Estimates only: a machine-learned model predicted what each named method would give, and no value below is a calculation or measurement. Some random noise has been added.

For F occupying one O site next to a single Cu atom replacing Ga in Ga2O3, the pairing energy (isolated neutral defects minus neutral pair, positive if bound) expected from ML-predicted HSE06 is 3.0 eV.
If you need the neutral complex binding energy for a defect pair in diamond with an extra Na atom between lattice sites next to substitutional Hf, ML-predicted HSE06 gives 2.39 eV.
Based on ML-predicted HSE06, the defect binding energy (pair and separate parts all uncharged, positive means bound) for an extra Nb atom between lattice sites adjacent to the H-on-O substitution in α-quartz SiO2 is estimated at 2.5 eV.
In the ML-predicted HSE06 description of a single Hf atom replacing Ge and the Zn interstitial side by side in germanium, the binding energy (drop in energy from two distant neutral defects to one neutral pair) is 0.9 eV.
For the first-neighbour pair formed by substitutional In on the Mo site and the Co-on-Mo substitution in bulk 2H-MoS2, the ML-predicted HSE06 binding energy (neutral pair relative to its separate neutral parts, positive if bound) is about 0.69 eV.
The short answer is that the ML-predicted r2SCAN+rVV10 relaxed adhesion energy (work per area to split the interface, minimized over which surface keeps the impurity) for rock salt-type MgO(110) coated with Ta(110), with 3.4e14 F atoms per square centimetre at the boundary (remark: this method failed a lab check: a work of adhesion's change between two substrates) is 2.1 J/m².
Turning to α-Al2O3 with an extra Mo atom between lattice sites sitting right next to one W atom in place of a host Al atom, the ML-predicted HSE06 pair dissociation energy (energy needed to split the neutral pair into isolated neutral defects) amounts to 3.11 eV.
The table lists the ML-predicted HSE06 binding energy for Cr on the Ti sublattice adjacent to Pt substituting for Ti in TiO2 (I41/amd) (remark: all defects neutral) as 0.45 eV.
The value we adopt for the ML-predicted r2SCAN segregation energy (dopant energy at the best interface site minus that inside the semiconductor) of Zn at an interstitial site at the interface between Ni3Ge (Cu3Au type) and Si(110) (remark: an idealized interface) is -2.1 eV.
For the work of separation (relaxed, with the impurity staying on whichever surface gives the lower energy) of an interface holding 12.2 atoms/nm² of S between V(110) and PbF2(111) (fluorite structure) (remark: not checked against measurements), ML-predicted r2SCAN yields about 0.05 J/m2.
Based on ML-predicted r2SCAN, the segregation energy (final minus initial energy as the dopant leaves the semiconductor interior for the best interface site) for an extra Nb atom between lattice sites at the plane of contact between NiSi2 and Si(110) (remark: an idealized interface) is estimated at -2.1 eV.
Within ML-predicted HSE06, the neutral complex binding energy for Pd at a site normally held by Si as a nearest neighbour of B at a site normally held by Si in SiGe, ordered as zinc blende (the real alloy is random) comes to 0.30 eV.
In the ML-predicted HSE06 description of a defect pair in Si (Fd-3m) with the Cl interstitial next to an extra Pt atom between lattice sites (remark: all defects neutral), the binding energy is 0.5 eV.
Applied to Cl occupying one As site paired with the Al_i defect at nearest-neighbour distance in zinc-blende AlAs, ML-predicted HSE06 gives the defect-pair binding energy (all species neutral, positive for attraction) as about 0.70 eV.
In ML-predicted r2SCAN, the segregation energy associated with the Sc3Si5/Ge(001) interface with an interstitial Cl atom (remark: an idealized interface) is about -4.4 eV.
Q: What is the ML-predicted HSE06 pair binding energy for a single N interstitial adjacent to Br at a site normally held by Ge in germanium (remark: all defects neutral)? A: 1.9 eV.
The ML-predicted r2SCAN value of the relaxed separation work for Mg(0001) in contact with V-ended A15-type V3Si(001) across an interface containing a sheet density of 1.1e15 P atoms per cm² (remark: not checked against measurements) is about 1.3 J/m2.
